Values estimated by a neural network for possibly hypothetical materials (not simulated directly)

Formula  Method  Remark  Work per unit area to separate the interface into two free surfaces [J m⁻²]
MnIr (112)/BaF2 (110) junction  ML-r2SCAN+rVV10  this method failed a lab check  0.96
HfTe3 (001)/MgO (100) junction  ML-r2SCAN+rVV10  this method failed a lab check  0.36
P4/nmm PrOBr(001) on Pnma MoGe2(001)  ML-r2SCAN+rVV10  this method failed a lab check  0.49
P63/mmc Zn(0001) on I-4 BPO4(100)  ML-r2SCAN+rVV10  this method failed a lab check  0.18